compound	symmetry	functional	energy of cohesion [eV per atom]
monoclinic CoIn2S4	P2_1/c	ML-r2SCAN+rVV10	3.87
orthorhombic ScMgZn4	Pmmm	ML-r2SCAN	2.17
rhombohedral Ba8Pd3Al	R-3m	ML-r2SCAN+rVV10	3.24
monoclinic K3Mg2AlZn6Te11	Pm	ML-r2SCAN+rVV10	2.83
BaSbO2Br	Cmcm	ML-r2SCAN+rVV10	4.70
orthorhombic Mg4Pd11Be	Cmcm	ML-r2SCAN	3.99
tetragonal Ir5Zn4Al	P4/mmm	ML-r2SCAN	4.84
tetragonal La2IrFe3In4	P-4m2	ML-r2SCAN	4.06
tetragonal GdZr6NbO16	I-4m2	ML-r2SCAN	7.42
tetragonal Ga11Al	I4_1/amd	ML-r2SCAN	2.76
hexagonal Ce3Ga3Al	P6_3/m	ML-r2SCAN	3.98
tetragonal Sr2Pt4AgZn3	P-4m2	ML-r2SCAN	4.01
cubic NbFeCu4	F-43m	ML-r2SCAN	4.34
monoclinic CsNpSnO3	P2_1/m	ML-r2SCAN+rVV10	5.34
tetragonal La2Y4IrPdC6	P4/mmm	ML-r2SCAN	6.28
tetragonal MgTiMoO6	P4_2nm	ML-r2SCAN	5.94
Zr6Co23	Fm-3m	ML-r2SCAN+rVV10	5.35
Cs2MgBr2Cl2	I4/mmm	ML-r2SCAN	3.28
orthorhombic Ru3As	Cmmm	ML-r2SCAN	5.39
Mn2AuC	R-3m	ML-r2SCAN	4.50
Ba3CaGa2Sb2O2	C2	ML-r2SCAN+rVV10	4.35
PtTiNbSc	P4mm	ML-r2SCAN	5.82
tetragonal Zr3Co2Pd	P4/mmm	ML-r2SCAN	5.53
triclinic CsCa3ZnP3	P1	ML-r2SCAN+rVV10	3.48